## orthorhombic BC2NiTh4 (space group Amm2)
ML-r2SCAN results
transverse sound speed: 2.05 km/s

## orthorhombic CoIrLa2Sn4 (space group Amm2)
ML-r2SCAN results
states at Fermi level: 0.408 per eV per atom

## hexagonal As3NiSr2Zn2 (space group P6_3/mmc)
ML-r2SCAN results
lead of parallel spins over the best other order: -1 meV per magnetic atom

## orthorhombic Ba2GaScSe5 (space group Cmc2_1)
ML-r2SCAN+rVV10 and r2SCAN results
strongest infrared line: 173 cm-1

## tetragonal NaSc2Se3 (space group P4mm)
ML-r2SCAN results
states at Fermi level: 0.294 per eV per atom

## YSb2P (space group Pm)
ML-r2SCAN+rVV10 results
interband ε2 (1.25 eV): 30.0

## Sb4OsSe3F5 (space group Immm)
ML-r2SCAN results
interband ε2 (0.5 eV): 3.68

## tetragonal Ba2IO3Sc (space group P4/nmm)
ML-r2SCAN + spin-orbit coupling results
valence spin splitting: 0.00 meV

## rhombohedral NiPt6RhSr2 (space group R-3m)
ML-r2SCAN results
reflectance (450 nm): 57.9 %

## Mg(0001) on La2O3(0001) (A-type sesquioxide structure)
ML-r2SCAN+rVV10 results
remark: this method failed a lab check
work of adhesion (at most twice the metal's surface energy): 0.71 J/m²

## cubic O6SnSr2Zr (space group Fm-3m)
ML-r2SCAN results
refractive index: 1.99

## tetragonal FGeN4Y3 (space group I4/mcm), neutral V_{N} defect
ML-r2SCAN results
change of the net moment by a vacancy: 1.002 μB